Y2ThH6Pd2 (space group P1)
functional: ML-r²SCAN
resistivity at 300 K: 47 μΩ cm

Rb2AgCrO4 (space group Amm2)
functional: ML-HSE06
predicted band gap: 2.39 eV